Machine-learning estimates, not calculations

## m-zirconium dioxide, Be_Zr-Se_O
ML-predicted hybrid DFT (HSE06) results
Eb (positive means attraction) for Be_Zr′′ + Se_O× ⇌ (Be_Zr-Se_O)′′: 1.42 eV